However they are worded, all statements below give machine-learned estimates of the named method's results, not calculations or measurements. Some random noise has been added.

ML-estimated DFT-r2SCAN puts the energy of segregation (dopant at the optimal interface site minus dopant in the semiconductor) for substitutional C at the ScGa2/Si(001) interface (remark: an idealized interface) at -0.8 eV.
Using ML-estimated DFT-HSE06, we find that the E$_{b}$ (neutral pair from neutral constituents, positive means attraction) for Mg on B's site next to interstitial Ta in cubic BAs (F-43m) is 2.0 eV.
For a complex of one vacancy and one Se and three C on adjoining lattice sites in Ge, the total association energy (energy released when the vacancy and all dopants come together, all species neutral) at the ML-estimated DFT-HSE06 level of theory is 2.9 eV.
ML-estimated DFT-r2SCAN predicts the film-substrate work of separation (including relaxation, with the impurity remaining on the surface where it is more stable) for tungsten carbide-structured MoC(10-10) coated with NiAl(110), with C at an areal density of 12.2 nm^-2 at the boundary (remark: not checked against measurements) to be 2.46 J/m2.
Property: interfacial dopant segregation energy; system: Te substituting for Ge at the NiGe (MnP type)/Ge(111) interface (remark: an idealized interface); ML-estimated DFT-r2SCAN value: about -2.81 eV.
In the case of the first-neighbour pair formed by an extra Co atom on the monolayer and a single Hf adatom in 1L MoSe2 (remark: all defects neutral), the binding energy from ML-estimated DFT-HSE06 is 2.3 eV.
Question: For gallium-site palladium paired with gallium-site tungsten in alpha-GaN, what is the binding energy (positive if they attract) (between neutral defects) in ML-estimated DFT-HSE06? Answer: 1.6 eV.
In ML-estimated DFT-HSE06, the pair binding energy (neutral defects, positive means attraction) associated with a boron–ruthenium defect pair (BGe–RuSi) in zinc-blende SiGe (an ordered alloy) is 0.0 eV.
Going by ML-estimated DFT-r2SCAN, the solute segregation energy (energy with the dopant at its preferred interface site less that with it in the semiconductor) for Nb5Si3 on SiGe(001) with a single C interstitial at the interface (remark: an idealized interface) should be -3.0 eV.
Applied to interstitial Co where Gd5Si3 meets Si(111) (remark: an idealized interface), ML-estimated DFT-r2SCAN gives the minimum segregation energy (interface minus semiconductor interior, at the most favourable site) as about -1.5 eV.
